Machine-learning estimates for possibly hypothetical materials (not simulated directly):

| formula | method | rigid work of separation [J/m2] |
|---|---|---|
| WSi2N4 monolayer/Cu (110) | ML-r²SCAN+rVV10 | 0.50 |
| GaTe monolayer/Sb (01-12) | ML-r²SCAN+rVV10 | 0.29 |
| monolayer MoSi2N4 on Td-WTe2 | ML-r²SCAN+rVV10 | 0.26 |
| monolayer MoTe2 on TaS2 | ML-r²SCAN+rVV10 | 0.36 |
| monolayer SnO on Al(111) | ML-r²SCAN+rVV10 | 0.46 |
| Bi2Te3 monolayer/TiC (100) | ML-r²SCAN+rVV10 | 0.43 |
| monolayer phosphorene on Sn(100) | ML-r²SCAN+rVV10 | 0.46 |
| Sb2Te3 monolayer/TaSe2 | ML-r²SCAN+rVV10 | 0.30 |
| WSe2 monolayer/TiN (110) | ML-r²SCAN+rVV10 | 1.03 |
| BiOI monolayer/TiTe2 | ML-r²SCAN+rVV10 | 0.22 |
| Bi2Se3 monolayer/Ru (11-20) | ML-r²SCAN+rVV10 | 5.01 |
| PtSe2 monolayer/Ru (10-10) | ML-r²SCAN+rVV10 | 2.58 |
| monolayer PtTe2 on graphite | ML-r²SCAN+rVV10 | 0.28 |
| monolayer h-BN on Ta2Se | ML-r²SCAN+rVV10 | 0.30 |
| h-BN monolayer/Cd (10-10) | ML-r²SCAN+rVV10 | 0.31 |
| Bi2Se3 monolayer/Sn (101) | ML-r²SCAN+rVV10 | 0.41 |